Estimated by a model fitted to DFT

Within ML-r2SCAN+rVV10, tetragonal CuInSe$_{2}$ (110)/tetragonal TlInTe$_{2}$ (110) is found to have a work of separation of 0.79 J/m². tetragonal MgSb$_{2}$O$_{6}$ (100)/cubic BaS (100) was studied in ML-r2SCAN+rVV10, where its work of separation equals 0.91 J/m².